Estimates, from a fitted model

For each compound: ML-estimated enthalpy of formation ΔH_f [eV/atom]; ML-estimated thermal conductivity [W/(m K)]
Hf$_{0.3}$Ti$_{0.7}$Re$_2$ (space group P6$_3$/mmc) is -0.35 15.5
V$_2$Se is -0.57 6.9
CoOF (space group R$\bar{3}$m) is -1.60 10.4
MgGa2Cu is -0.19 61
Cu7SiS5I is -0.41 0.85
NaH$_3$F$_4$ is -2.04 2.72
KSF7 is -2.13 1.12
Li$_3$WN$_3$ is -0.76 4.69
SrLu$_2$TiCr$_4$O$_{18}$ is -2.49 2.23
Rb2KYCl6 (space group P21/c) is -2.46 0.97
CsRb$_2$ScF$_6$ (space group Fm$\bar{3}$m) is -3.56 1.03
Sr$_{1.01}$La$_{0.99}$MnO$_4$ is -3.04 4.55
TeAs$_2$ is -0.06 1.76
Mn$_{1.06}$Te$_{0.33}$Se$_{0.67}$ is -0.71 2.25
NdFe0.05Co0.95O2.985 is -2.59 4.40
CeOs$_2$ is -0.26 8.4